Machine-learning estimates, not calculations

PtAl(111) [P2$_1$3] deposited on Na$_2$O(111) [Fm-3m] | surrogate r2SCAN+rVV10 (remark: this method failed a lab check: work of separation) | work of separation: 1.7 J m-2
CrB(111) [Cmcm] deposited on Li$_3$As(10-10) [P6$_3$/mmc] | surrogate r2SCAN+rVV10 (remark: this method failed a lab check: work of separation) | work of separation: 1.3 J m-2
La(111) bonded to BaO-terminated BaTiO$_3$(001) | surrogate r2SCAN+rVV10 (remark: this method failed a lab check: a work of adhesion's change between two substrates) | work of separation: 1 J m-2
TaRu(101) [P4/mmm] deposited on Zr$_2$N$_2$S(0001) [P6$_3$/mmc] | surrogate r2SCAN+rVV10 (remark: this method failed a lab check: work of separation) | work of separation: 3.2 J m-2
NiAl(110) [Pm-3m] deposited on Sr$_2$PdO$_3$(001) [Immm] | surrogate r2SCAN+rVV10 (remark: this method failed a lab check: work of separation) | work of separation: 1.4 J m-2
Im-3m Ta(111) on Fm-3m PbF2(111) | surrogate r2SCAN+rVV10 (remark: this method failed a lab check: work of separation) | work of separation: 1.7 J m-2
Fm-3m ScS(100) on Pm-3m TbZn(110) | surrogate r2SCAN+rVV10 | work of separation: 1.4 J m-2
Co(110) [Fm-3m] deposited on HgPo(100) [Fm-3m] | surrogate r2SCAN+rVV10 | work of separation: 2.6 J m-2